Calculated results with some random noise added

- wurtzite GaN, diffusion of interstitial Cl, q=+1: approximate DFT-HSE06 migration barrier for 3D diffusion 1.05 eV
- 2H-WS$_2$, Nb–N complex (Nb$_\text{W}$–N$_\text{S}$): approximate DFT-HSE06 E$_{bind}$ for neutral pair from neutral constituents (positive if bound) 0.53 eV
- diamond cubic Si (Fd$\bar{3}$m, #227), Si–Sn complex (Si$_\text{i}$–Sn$_\text{Si}$): approximate DFT-HSE06 (0/-) defect level above the top of the valence band 1.34 eV
- h-BN, N–C complex (N$_\text{B}$–C$_\text{B}$): approximate DFT-HSE06 E$_{bind}$ for neutral pair from neutral constituents (positive if bound) 0.72 eV
- monoclinic HfO$_2$ (P2$_1$/c, #14), vacancy–Nb complex (v$_\text{O}$–Nb$_\text{Hf}$): approximate DFT-HSE06 (-/2-) defect level above the top of the valence band 5.67 eV
- alpha-Al$_2$O$_3$ (R$\bar{3}$c, #167), N–Ge complex (N$_\text{O}$–Ge$_\text{Al}$): approximate DFT-HSE06 (2+/+) defect level above the top of the valence band 0.85 eV
- zinc-blende CdTe, P–Cl complex (P$_\text{Te}$–Cl$_\text{Te}$): approximate DFT-HSE06 (remark: the host may rearrange around Cl_Te–P_Te(+2); the host may rearrange around P_Te(+1)) E$_{bind}$ for Cl$_\text{Te}$[+] + P$_\text{Te}$[+] → (Cl$_\text{Te}$-P$_\text{Te}$)[2+] (positive if bound) -0.3 eV
- monoclinic ZrO2 (P21/c), Cl on O's site next to Ge on Zr's site: approximate DFT-HSE06 E$_{bind}$ for Cl$_\text{O}$[+] + Ge$_\text{Zr}$[0] → (Cl$_\text{O}$-Ge$_\text{Zr}$)[+] (positive if bound) 1.6 eV
- wurtzite AlN, S–Ge complex (S$_\text{N}$–Ge$_\text{Al}$): approximate DFT-HSE06 E$_{bind}$ for neutral pair from neutral constituents (positive if bound) 2.48 eV
- ordered ferroelectric Hf$_{0.5}$Zr$_{0.5}$O$_2$, diffusion of interstitial Ta, q=+2, unpaired electrons: 1: approximate DFT-r2SCAN migration energy (E$_m$) parallel to [0 0 1] 2.57 eV
- alpha-quartz SiO$_2$ (P3$_2$21, #154), vacancy–S complex (v$_\text{Si}$–S$_\text{O}$): approximate DFT-HSE06 (remark: S_O(+2) may not be converged; the host may rearrange around S_O(+2)) E$_{bind}$ for E$_F$ at the VBM (positive if bound) 12.84 eV
- CuAu-I ordered In$_{0.5}$Ga$_{0.5}$As (P$\bar{4}$m2, #115), vacancy–Te complex (v$_\text{Ga}$–Te$_\text{As}$), chemically ordered alloy: approximate DFT-HSE06 (-/2-) defect level below the bottom of the conduction band -0.24 eV
- 4H-SiC (P6$_3$mc, #186), Sc–B complex (Sc$_\text{Si}$–B$_\text{C}$): approximate DFT-HSE06 (remark: B_C–Sc_Si can rearrange into a lower defect) (-/2-) defect level above the top of the valence band 2.39 eV
- monoclinic Ga$_2$O$_3$, Si–C complex (Si$_\text{Ga}$–C$_\text{O}$): approximate DFT-HSE06 (0/-) defect level above the top of the valence band 3.95 eV
- C-type Y$_2$O$_3$, N–Ca complex (N$_\text{O}$–Ca$_\text{Y}$): approximate DFT-HSE06 E$_{bind}$ for Ca$_\text{Y}$[-] + N$_\text{O}$[0] → (Ca$_\text{Y}$-N$_\text{O}$)[-] (positive if bound) 0.3 eV
- InGaZnO$_4$ (P2/m, #10), vacancy–Sn complex (v$_\text{Ga}$–Sn$_\text{Ga}$), chemically ordered alloy: approximate DFT-HSE06 (remark: the host may rearrange around Sn_Ga–v_Ga(+1)) (+/2-) defect level above the top of the valence band 1.65 eV